Predictions of a model fitted to DFT for materials that may not exist (not first-principles results).

intermetallic Pt2InGa (P-6m2) was studied in ML-DFT-r2SCAN (remark: without LO-TO splitting), where its maximum zone-center phonon frequency (no LO-TO splitting) equals 211 cm⁻¹.

the calcium tin zirconium oxide Ca2SnZrO6 (P21/c) was studied in ML-r²SCAN+U, where its electron effective mass m* equals 0.73 mₑ.

Within ML-r²SCAN+rVV10, hexagonal BaAg5(0001) on a tetragonal SnO2(101) substrate, lattice match 2 (remark: this method failed a lab check) is found to have an interfacial work of separation of 1.82 J/m^2.

Within ML-r²SCAN and r²SCAN+rVV10, the potassium platinum fluoride K2PtF4 (P4/mmm) is found to have a static ε_r of 4.58.

Within ML-DFT-r2SCAN, GeCoPtS4 (Imma) is found to have a formation enthalpy of -0.42 eV/atom.

rhombohedral MgCO3(10-14) on a trigonal SrMg2Sb2(10-11) substrate, lattice match 2 was studied in ML-r²SCAN+rVV10 (remark: this method failed a lab check), where its interfacial work of separation equals 0.47 J/m^2.

P6/mmm ThNi2(10-11) on F-43m GaP(110) was studied in ML-r²SCAN+rVV10 (remark: this method failed a lab check), where its interfacial work of separation equals 2.30 J/m^2.

cubic RbF(100) on a tetragonal Na3PaF8(001) substrate was studied in ML-r²SCAN+rVV10 (remark: this method failed a lab check), where its interfacial work of separation equals 0.57 J/m^2.